Machine-learning estimates, not calculations

| compound | method | remark | work of separation [J/m²] |
|---|---|---|---|
| Pmmn Cu₃Al(001)/R-3m Sb₂Te₃(0001) junction | ML-estimated r²SCAN+rVV10 | this method failed a lab check: work of separation | 0.88 |
| Cmcm HfSi₂(010)/Cmcm YGe(001) junction | ML-estimated r²SCAN+rVV10 | - | 2.25 |
| Im-3m Ir₃Ge₇(100)/P6₃/mmc Cd(10-11) junction | ML-estimated r²SCAN+rVV10 | - | 1.49 |
| Fm-3m Rh(110)/F-43m ScNiSb(110) junction | ML-estimated r²SCAN+rVV10 | this method failed a lab check: work of separation | 3.44 |
| Fm-3m Ir₂P(100)/Cmcm Sr₂Ta₂O₇(010) junction | ML-estimated r²SCAN+rVV10 | this method failed a lab check: work of separation | 0.96 |
| I4/mmm Sr3Ti2O7(001) on Pm-3m PbTiO3(110) | ML-estimated r²SCAN+rVV10 | - | 1.01 |
| Pbam Ti₉Se₂(010)/Pa-3 MgTe₂(100) junction | ML-estimated r²SCAN+rVV10 | this method failed a lab check: work of separation | 1.66 |
| P63/mmc NiAs(10-11) on Fm-3m AgCl(110) | ML-estimated r²SCAN+rVV10 | this method failed a lab check: work of separation | 1.18 |
| R-3m Bi(0001)/Pm-3m Fe₄N(111) junction | ML-estimated r²SCAN+rVV10 | - | 1.97 |
| P2₁3 RhSi(100)/I4/mmm In(001) junction | ML-estimated r²SCAN+rVV10 | - | 1.8 |
| Bi(0001)/delafossite-type PtCoO₂(11−20) | ML-estimated r²SCAN+rVV10 | this method has passed no lab check, and failed one on pairs that react | 1.2 |
| Fd-3m C(111)/I-42d CuAlS₂(110) junction | ML-estimated r²SCAN+rVV10 | - | 1.68 |
| I4/mmm Mn2Au(001) on F-43m AlSb(110) | ML-estimated r²SCAN+rVV10 | this method failed a lab check: work of separation | 2.04 |
| Be(0001)/TaN(11−20) (ε-TaN type) | ML-estimated r²SCAN+rVV10 | this method has passed no lab check, and failed one on pairs that react | 1.95 |
| R-3c AlF₃(10-14)/F-43m ZnSe(110) junction | ML-estimated r²SCAN+rVV10 | - | 0.56 |
| Fm-3m PbSe(110) on R-3m CaCN2(01-12) | ML-estimated r²SCAN+rVV10 | - | 0.43 |
| P-3m1 MgBr₂(0001)/R3c Ag₃AsS₃(11-20) junction | ML-estimated r²SCAN+rVV10 | - | 0.21 |
| Pnma ZrPtGe(100)/Pm-3m MgAu(111) junction | ML-estimated r²SCAN+rVV10 | - | 2.71 |
| P-6m2 LiPd(10-10) on C2/m NbAs2(10-1) | ML-estimated r²SCAN+rVV10 | - | 2.45 |
| R-3m RbDyO₂(0001)/Fd-3m ZnAl₂S₄(111) junction | ML-estimated r²SCAN+rVV10 | - | 0.8 |
| RuAl(110) on MgWO4(010) (wolframite structure) | ML-estimated r²SCAN+rVV10 | this method failed a lab check: a work of adhesion's change between two substrates | 0.94 |
| P6₂22 NbGe₂(0001)/Pnma MoGe₂(100) junction | ML-estimated r²SCAN+rVV10 | - | 2.59 |
| Cmcm Pd₃S(110)/Cmcm HfGe₂(010) junction | ML-estimated r²SCAN+rVV10 | - | 3.31 |
| I4/mcm Nb₅Si₃(101)/P4/nmm InBi(102) junction | ML-estimated r²SCAN+rVV10 | - | 2.23 |